Machine-learning estimates for materials that may not exist:

LaSi–amorphous Al2O3 interface | ML-r²SCAN (remark: a learned potential made the glass; this method failed a lab check) | effective metal work function 3.4 eV
Mn–amorphous SiO2 interface | ML-r²SCAN (remark: a learned potential made the glass; this method failed a lab check) | effective metal work function 4.3 eV
LaOs on amorphous HfO2 | ML-r²SCAN (remark: a learned potential made the glass; this method failed a lab check) | effective metal work function 3.3 eV
Mg3Au–amorphous HfO2 interface | ML-r²SCAN (remark: a learned potential made the glass; this method failed a lab check) | effective metal work function 3.3 eV
AuOs–amorphous HfO2 interface, with 7 O/nm² at the interface | ML-r²SCAN (remark: a learned potential made the glass; this method failed a lab check) | effective metal work function 5.9 eV
Ir3Zr on amorphous HfSiO4 | ML-r²SCAN (remark: a learned potential made the glass; this method failed a lab check) | effective metal work function 4.5 eV
largely disordered Pb3Ir–amorphous Al2O3 interface, with 4.5 O/nm² at the interface | ML-r²SCAN (remark: a learned potential made the glass; this method failed a lab check) | effective metal work function 4.6 eV
Hf3Tl–amorphous ZrO2 interface | ML-r²SCAN (remark: a learned potential made the glass; this method failed a lab check) | effective metal work function 3.7 eV
crystalline Zr3Mg on amorphous Al2O3 with 4.5 O/nm² between them | ML-r²SCAN (remark: a learned potential made the glass; this method failed a lab check) | effective metal work function 3.5 eV
crystalline TaAlN2–amorphous ZrO2 interface | ML-r²SCAN (remark: a learned potential made the glass; this method failed a lab check) | effective metal work function 3.9 eV
crystalline Cu3Pd–amorphous Al2O3 interface, with 7 O/nm² at the interface | ML-r²SCAN (remark: a learned potential made the glass; this method failed a lab check) | effective metal work function 6.4 eV
Co3Zr–amorphous ZrO2 interface, with 7 O/nm² at the interface | ML-r²SCAN (remark: a learned potential made the glass; this method failed a lab check) | effective metal work function 4.2 eV
PtZn on amorphous Al2O3 | ML-r²SCAN (remark: a learned potential made the glass; this method failed a lab check) | effective metal work function 4.3 eV
Sc3Ti–amorphous HfO2 interface, with 4.5 O/nm² at the interface | ML-r²SCAN (remark: a learned potential made the glass; this method failed a lab check) | effective metal work function 3.4 eV
Os3Pt–amorphous SiO2 interface | ML-r²SCAN (remark: a learned potential made the glass; this method failed a lab check) | effective metal work function 4.8 eV
largely disordered NiW–amorphous ZrO2 interface | ML-r²SCAN (remark: a learned potential made the glass; this method failed a lab check) | effective metal work function 4.1 eV